Machine-learning estimates.

formula & space group & case & theory & remark & result \\
\hline
HfGa3 on top of InAlAs2(001) & - & - & ML-r2SCAN with HSE06 band edges & this method failed a lab check & φ_Bn 0.5 eV \\
In4CaP4Se & P4_32_12 & - & ML-r2SCANh & - & low-frequency dielectric constant 13 \\
V2TiY2BaO11 & Cmcm & - & ML-HSE06+D3 & - & formation enthalpy -3.2 eV per atom \\
tetragonal MoO2(100) on an orthorhombic AlGaN2(100) [wurtzite (11-20)] substrate & - & - & ML-r2SCAN+rVV10 with HSE06 band edges & this method failed a lab check & φ_Bn 2.2 eV \\
double-layer HfGeS4 & - & - & ML-r2SCAN+rVV10 & this method failed a lab check & energy per unit area required to separate the layers 0.28 J/m² \\
ordered OsAs1.5P0.5 & Pm & C_As & ML-r2SCAN with HSE06 band edges & further charges may be stable & acceptor ionization energy (0/-) 0.3 eV \\
Mn3RuS6 & C2/m & - & ML-r2SCAN meta-GGA & - & shear modulus G 39 GPa \\
PNi2Ga & Fm-3m & (110) surface & ML-RPBE & - & Cl adsorption energy (RPBE) -0.6 eV \\
V2ZrO5 & Cmc2_1 & - & ML-r2SCAN+U & - & electron band mass 9 m₀ \\
Zn8Si18O47B2 & P1 & - & ML-HSE06 hybrid DFT & - & optical dielectric constant 2.3 \\
tetragonal WMgSr2O6 & - & Cu_Mg & ML-HSE06 hybrid DFT & further charges may be stable & (+/0) level relative to the valence band maximum 1.3 eV \\
(1 0 0) CrVGe2 surface & P2_1/c & - & ML-DFT (PBEsol) & - & work function Φ 4.7 eV \\
Au2Sc7S2 & Imm2 & - & ML-r2SCAN meta-GGA & without LO-TO splitting & maximum zone-center phonon frequency (no LO-TO splitting) 322 cm⁻¹ \\
Na2NiCO7P & P1 & - & ML-r2SCAN+U & - & predicted E_gap 1.0 eV \\
Ag2HgGeSeS3 & Cm & - & ML-r2SCAN+rVV10 & - & lattice contribution to the thermal conductivity at room temperature (directional average, single isotope per element, r2SCAN + BTE) 0.3 W/m·K \\
I4/mmm In(101) on I4/mmm Ba2SnO4(001) & - & - & ML-r2SCAN+rVV10 with HSE06 band edges & this method failed a lab check & φ_Bn 1.0 eV \\
MnHfTeO6 & P-31c & - & ML-HSE06 hybrid DFT & - & optical dielectric constant 3.8 \\
Li3InB2O6 & P2_1/c & - & ML-r2SCAN, averaged at 300 K, over all directions & - & ⟨m_h*⟩ 5 m₀ \\
NbC(100) contact to monolayer TiS3 & - & - & ML-r2SCAN+rVV10 with HSE06 band edges & this method failed a lab check & φ_Bn 0.1 eV \\
RuZrRa2N6 & R-3m & Va_N^{0}, nitrogen-rich environment & ML-r2SCAN meta-GGA & - & E_form -0.1 eV \\
CuZn(110)/BaF2(110) & - & - & ML-r2SCAN+rVV10 & this method failed a lab check & reversible work per unit area to separate the interface into two free surfaces 0.4 J/m² \\
Al6HoYB8O24 & P-1 & - & ML-r2SCAN meta-GGA & - & optical dielectric constant 3.1 \\
MoAgNaO4 & R3c & - & ML-r2SCAN meta-GGA & - & formation enthalpy -1.7 eV per atom \\
AlAgSeS & Cc & N_S, at the chemical potential limit most favorable to the defect & ML-r2SCAN with HSE06 band edges & further charges may be stable & defect formation enthalpy with the Fermi energy at midgap 2.0 eV \\
melt-quenched amorphous Se0.88Te0.09Ge0.03 & - & - & ML-r2SCAN+rVV10 & a learned potential made the glass & formation energy relative to the pure elements 0.1 eV per atom \\
Mg0.375Cd0.125Zn0.5O/In0.1875Al0.8125As on GaN(0001) & - & - & ML-HSE06 + spin-orbit coupling & this method failed a lab check & valence band step from In0.1875Al0.8125As to Mg0.375Cd0.125Zn0.5O -1.0 eV \\
Sc4Ru7Ge6 & Im-3m & (111) surface & ML-r2SCAN meta-GGA & - & N adsorption energy (r2SCAN) -1.0 eV \\
melt-quenched amorphous Se0.52Sb0.48 & - & - & an ML model of a learned potential & - & dens. 5.3 g/cm³ \\
Bi3CaBa3 & R3m & - & ML-r2SCAN+rVV10 & - & shear modulus G 11 GPa \\
CoMnAs2 & Cm & - & ML-r2SCAN meta-GGA & - & predicted E_gap 0.0 eV \\
(0 1 0) Ni5Ge3 surface & Cm & - & ML-r2SCAN meta-GGA & - & work function Φ 4.9 eV \\
AlInPdIr & P4mm & single Al ↔ In site swap, charge: 0 & ML-r2SCAN meta-GGA & - & formation energy of a close antisite pair 0.2 eV \\